Estimated by a model fitted to DFT

Ca incorporated on the In sublattice complexed with Mo incorporated on the In sublattice in cubic diindium trioxide was studied in ML-predicted HSE06, where its pairing energy (neutral pair from neutral constituents, positive means attraction) equals 2.67 eV.
Within estimated HSE06, Ag incorporated on the C sublattice complexed with a C antisite on the Si site in 4H-carborundum is found to have a pairing energy (EF at the CBM, positive means attraction) of 1.68 eV.
As on Al's site next to Sc on Al's site in alpha-Al2O3 (R-3c) was studied in surrogate HSE06, where its pairing energy (As_Al^{+2} + Sc_Al^{0} → (As_Al–Sc_Al)^{+2}, positive means attraction) equals 0.17 eV.
Within surrogate HSE06, Be on Sn's site next to Cu on Sn's site in alpha-SnO (P4/nmm) is found to have a pairing energy (EF at the VBM, positive means attraction) of 0.37 eV.
Within ML-predicted HSE06, C in an interstitial position complexed with O in an interstitial position in molybdenite (moly disulfide) (P63/mmc, no. 194) is found to have a pairing energy (C_i^{+2} + O_i^{0} → (C_i–O_i)^{+2}, positive means attraction) of 0.84 eV.
Mo incorporated on the Hf sublattice complexed with Na incorporated on the Hf sublattice in m-hafnium(IV) oxide was studied in surrogate HSE06, where its pairing energy (Mo_Hf^{-1} + Na_Hf^{-3} → (Mo_Hf–Na_Hf)^{-4}, positive means attraction) equals -0.6 eV.
Cl on O's site next to interstitial Cu in cubic Y2O3 (Ia-3) was studied in ML-estimated HSE06, where its pairing energy (Cl_O^{+1} + Cu_i^{+1} → (Cl_O–Cu_i)^{+2}, positive means attraction) equals 0.13 eV.
Ca incorporated on the Hf sublattice complexed with Zn incorporated on the Zr sublattice in hafnium zirconate (HfZrO4) (Pc, no. 7) (an ordered alloy) was studied in ML-HSE06, where its pairing energy (neutral pair from neutral constituents, positive means attraction) equals 1.2 eV.
N on Si's site next to Nb on Si's site in β-Si3N4 (P63/m) was studied in ML-predicted HSE06, where its pairing energy (N_Si^{0} + Nb_Si^{+1} → (N_Si–Nb_Si)^{+1}, positive means attraction) equals 0.97 eV.
As incorporated on the O sublattice complexed with Fe incorporated on the Ga sublattice in β-gallium sesquioxide (C2/m, no. 12) was studied in estimated HSE06, where its pairing energy (As_O^{+2} + Fe_Ga^{0} → (As_O–Fe_Ga)^{+2}, positive means attraction) equals 0.57 eV.
Ag incorporated on the Zn sublattice complexed with Sr incorporated on the Zn sublattice in wurtzite zinc monoxide (P63mc, no. 186) was studied in surrogate HSE06, where its pairing energy (Ag_Zn^{+1} + Sr_Zn^{0} → (Ag_Zn–Sr_Zn)^{+1}, positive means attraction) equals 0.09 eV.
Within ML-HSE06, Si incorporated on the Al sublattice complexed with W incorporated on the Al sublattice in rhombohedral lanthanum aluminium oxide is found to have a pairing energy (Si_Al^{+1} + W_Al^{+3} → (Si_Al–W_Al)^{+4}, positive means attraction) of -0.26 eV.
Within surrogate HSE06, Ag on a lattice site complexed with Pd on a lattice site in diamond cubic elemental silicon (Fd-3m, no. 227) is found to have a pairing energy (Ag_Si^{0} + Pd_Si^{0} → (Ag_Si–Pd_Si)^{0}, positive means attraction) of 1.58 eV.
Cu in an interstitial position complexed with Li in an interstitial position in wurtzite gallium mononitride (P63mc, no. 186) was studied in ML-HSE06, where its pairing energy (EF at midgap, positive means attraction) equals -0.14 eV.
C incorporated on the O sublattice complexed with Cr in an interstitial position in monoclinic zirconium(IV) oxide (P21/c, no. 14) was studied in ML-predicted HSE06, where its pairing energy (C_O^{+1} + Cr_i^{+1} → (C_O–Cr_i)^{+2}, positive means attraction) equals 1.5 eV.
Within ML-HSE06, Se incorporated on the As sublattice complexed with Ti incorporated on the Ga sublattice in zinc-blende gallium monoarsenide is found to have a pairing energy (Se_As^{+1} + Ti_Ga^{0} + e⁻ → (Se_As–Ti_Ga)^{0}, positive means attraction) of 0.18 eV.
Ge incorporated on the Ga sublattice complexed with the Sb vacancy in zinc-blende gallium(III) antimonide (F-43m, no. 216) was studied in ML-predicted HSE06, where its pairing energy (EF at the CBM, positive means attraction) equals 0.87 eV.